ML estimates

| Crystal | Symmetry | Case | Theory | Remark | Result |
|---|---|---|---|---|---|
| Sr6In2O8(NH2)F | C2 | (100) surface plane | ML-r2SCAN | - | ionisation energy 3.81 eV |
| rhombohedral BaTiF6(11-20)/tetragonal HgCdTe2(100) [zincblende (110)] heterojunction | - | - | ML-r²SCAN+rVV10 with HSE06 band edges | - | VBO (BaTiF6 relative to HgCdTe2) -5.57 eV |
| Li8N2Te | I41md | vanadium substitutional on Li | ML-r²SCAN with HSE06 band edges | further charges may be stable | transition level ε(-/0) measured from the VBM 3.17 eV |
| CaSnGe2Se4 | Pm | C_i defect | an ML model of the study of a defect (r²SCAN+rVV10, against HSE06's band edges) | further charges may be stable | mid-gap defect formation energy in the most favourable chemical-potential limit 3.11 eV |
| crystalline Mo3NbC4/a-HfO2 interface | - | - | ML-r2SCAN | a learned potential made the glass; this method failed a lab check | eWF 4.31 eV |
| hexagonal K3Bi(10-10) on a tetragonal HgI2(001) substrate | - | - | ML-r²SCAN+rVV10 | this method failed a lab check | work per unit area to separate the interface into two free surfaces 0.54 J/m² |
| Cu(001)/SiO2(111) (α-cristobalite structure) | - | - | ML-r²SCAN+rVV10 with HSE06 band edges | - | Schottky barrier Φ_n 4.51 eV |
| amorphous Te43Ag30W21Y6 | - | - | ML-r2SCAN | a learned potential made the glass | static k value 21.0 |
| Ba2Pd3Ga2 | C2/m | (010) surface plane | ML-RPBE | - | adsorption energy of atomic sulfur at the GGA-RPBE level -2.10 eV |
| BeAu on AlN(000-1) | - | - | ML-r²SCAN with HSE06 band edges | this method failed a lab check | Schottky barrier Φ_n 2.51 eV |
| Cd2SeS | R3m | (0001) surface plane, from the bulk band edges | ML-HSE06 | - | ionisation energy 6.39 eV |
| La2Ir9B6 | P6/mmm | - | ML-r2SCAN | - | predicted energy gap 0.00 eV |
| YIr/Si(100) | - | - | ML-r²SCAN with HSE06 band edges | this method failed a lab check | Schottky barrier Φ_n 0.22 eV |
| RhSi/CdS(000-1) | - | - | ML-r2SCAN | - | specific interface energy γ_i 1.43 J/m² |
| Mg2NiO3 | P-3m1 | Si on Ni's site | ML-DD-RSH-CAM | further charges may be stable | transition level ε(0/+) measured from the VBM 5.20 eV |
| Bi4As4O11Se | P1 | - | ML-r²SCAN+D4 | - | bulk modulus 31.5 GPa |